{"compound": "Li3LaAs2", "space_group": "P-3m1", "system": "Va_La", "method": "ML-r²SCAN with HSE06 band edges", "remark": "further charges may be stable", "ε(1−/0) − Ev [eV]": 0.01}
{"compound": "RhZr3ZnCd3", "space_group": "Fd-3m", "method": "ML-r²SCAN+rVV10", "shear modulus G [GPa]": 43.2}